# Surrogate-model predictions (not first-principles results)

Compound & Method & Remark & Result \\
\hline
Ge25Sb31Se34Si10 glass & ML-hybrid DFT (HSE06) & a learned potential made the glass & predicted E_g excluding tail states 1.50 eV \\
amorphous As68Sr32 oxynitride with 40% N & ML-DFT (r2SCAN) & a learned potential made the glass & predicted band gap including tail states 2.57 eV \\
Al0.51Ta0.35Si0.14O1.92 glass & ML-hybrid DFT (HSE06) & a learned potential made the glass & predicted band gap including tail states 4.95 eV \\
Ta0.53Y0.37Si0.1O2.08 glass & ML-DFT (r2SCAN) & a learned potential made the glass & predicted band gap including tail states 3.91 eV \\
As5Ta7Te88 glass & ML-r2SCAN+D3 & a learned potential made the glass & predicted E_g excluding tail states 0.88 eV \\
Ga15Te85 glass & ML-hybrid DFT (HSE06) & a learned potential made the glass & predicted E_g excluding tail states 1.19 eV \\
Ge25Se38Si37 glass & ML-hybrid DFT (HSE06) & a learned potential made the glass & predicted E_g excluding tail states 1.91 eV \\
amorphous S10Ge8Te82 & ML-hybrid DFT (HSE06) & a learned potential made the glass & predicted E_g excluding tail states 1.24 eV \\
Si0.57La0.43O1.785 glass & ML-hybrid DFT (HSE06) & a learned potential made the glass & predicted band gap including tail states 5.78 eV \\
Si0.62Mg0.27Ta0.11O1.785 glass & ML-hybrid DFT (HSE06) & a learned potential made the glass & predicted band gap including tail states 5.25 eV \\
As19Sb75Se6 glass & ML-r2SCAN+D3 & a learned potential made the glass & predicted E_g excluding tail states 1.04 eV \\
Ti0.7Y0.23Si0.07O1.885 glass & ML-DFT (r2SCAN) & a learned potential made the glass & predicted band gap including tail states 3.02 eV \\